Estimates for ideal, clean interfaces

crystal, method, remark, work of separation [J/m²]
Fd-3m LaRh2(100) on Cmcm CaAg(010), ML-estimated r2SCAN+rVV10, -, 2.13
Im-3m K(111) on Pnma TiSi(001), ML-estimated r2SCAN+rVV10, -, 0.88
C2/m CoGe(100) covered by P6₃/mmc AlTi₄N₃(0001), ML-estimated r2SCAN+rVV10, -, 4.25
P4₂/mnm SnO₂(100) covered by P4/nmm PbBrF(001), ML-estimated r2SCAN+rVV10, -, 0.27
Ba(110) on HfC(001) (rock salt structure), ML-estimated r2SCAN+rVV10, "this method has passed no lab check, and failed one on pairs that react", 1.26
Pm3̄m HoTl(100) covered by P6/mmm FeSn(202̄1), ML-estimated r2SCAN+rVV10, -, 2.61
Pm-3m YAg(100) on Fd-3m NdPt2(110), ML-estimated r2SCAN+rVV10, -, 3.56
Ir(001) in contact with Nb-ended aluminium diboride-structured NbB₂(0001), ML-estimated r2SCAN+rVV10, "this method has passed no lab check, and failed one on pairs that react", 7.17
Fm3̄m PrH₂(111) covered by P6₃/mcm Hf₅Ge₃(0001), ML-estimated r2SCAN+rVV10, -, 1.97
Pmmn RuB₂(110) covered by I4̄ Zr₃Te(110), ML-estimated r2SCAN+rVV10, -, 4.81
P3̄m1 MgI₂(0001) covered by R3̄m Bi₄Se₃(0001), ML-estimated r2SCAN+rVV10, this method failed a lab check: work of separation, 0.25
I4/mmm Y2BiO2(001) on Pm-3m LiTl(100), ML-estimated r2SCAN+rVV10, -, 1.79